Estimated by a model fitted to DFT

crystal & symmetry & case & functional & remark & result \\
\hline
α-quartz SiO2 & - & Ag on Si's site next to interstitial F & surrogate HSE06 & shallow levels aren't counted & location of ε(0/-1) above the valence band edge 1.89 eV \\
β-Ga2O3 & C2/m & S on O's site next to interstitial Be & ML-estimated HSE06 & shallow levels aren't counted & CBM-referenced depth of ε(+2/0) 0.17 eV \\
romarchite (SnO) & - & F_i-Mn_i pair & ML-HSE06 & - & binding energy of the neutral pair 1.14 eV \\
wurtzite GaN & P63mc & As_N-Ti_Ga pair & surrogate HSE06 & - & neutral-state association energy 0.29 eV \\
antiferrodistortive SrTiO3 & - & nearest-neighbor pair of a missing Sr atom and Ga at an O site & ML-estimated HSE06 & - & binding energy of the +3 complex 1.88 eV \\
h-BN & P63/mmc & Si on the B site beside substitutional Br on the N sublattice & ML-predicted HSE06 & shallow levels aren't counted & 0/-1 level relative to the VBM 4.59 eV \\
WSe2 & - & interstitially diffusing Pt carrying total charge 0, bulk 2H & ML-estimated HSE06 & - & rate-limiting migration barrier 1.24 eV \\
baddeleyite (ZrO2) & - & nearest-neighbor pair of a copper interstitial and a Cl_O substitution & estimated HSE06 & - & binding energy (attraction positive) for Cl_O(+1) + Cu_i(+3) → Cl_O–Cu_i(+4) -0.13 eV \\